Rough figures, taken from calculations and perturbed at random.

The approximate HSE06 segregation energy from bulk GaAs for O_As at the In0.25Ga0.75As/GaAs(001) interface (sheet concentration of 1.56×10¹⁴ atoms/cm²) is -0.31 eV.
The approximate HSE06 data give the (0/1-) defect level above the top of the valence band for the Va_As–Be_Al center in cubic aluminium arsenide as 1.7 eV.
With the approximate r²SCAN functional, the work of adhesion Wad for rigid separation for ZrO2 with a Nb3Ni overlayer (remark: a learned potential made the glass) works out to about 2.95 J/m².
The approximate HSE06 data give the Eb for neutral pair from neutral constituents (energy released on pairing) for the Va_O–Zr_Ga center in beta-gallium sesquioxide as about -1.47 eV.
Method: approximate r²SCAN+rVV10 with HSE06 band edges; property: valence band offset (GaS relative to MoSe2); structure: monolayer MoSe2 stacked on monolayer GaS (remark: this method failed a lab check: barrier for holes); value: -1.1 eV.
Q: What is the approximate r²SCAN+rVV10 W_sep for hexagonal MoS2 (0001) covered by hexagonal BN (0001)? A: 0.43 J/m².
For the Ga_Si–B_Si center in low quartz (silicon(IV) oxide), the (1-/2-) defect level above the top of the valence band expected from approximate PBE0 is about 3.63 eV.
What does approximate r²SCAN give for the upper limit on E_mig for (1 0 0) in-plane diffusion of S migration by the interstitial mechanism in Si2N2O (Cmc21, orthorhombic, charge -2)? about 3.02 eV.
At the approximate HSE06 level, the [0 0 1] migration barrier for N_i migration in hafnium(IV) oxide (HfO2) (Pca2_1, no. 29, polar orthorhombic, triply negative) (remark: r2SCAN's barrier changed by -0.35 eV from the smaller supercell to the larger, so it may not be converged in the cell's size) is about 1.71 eV.
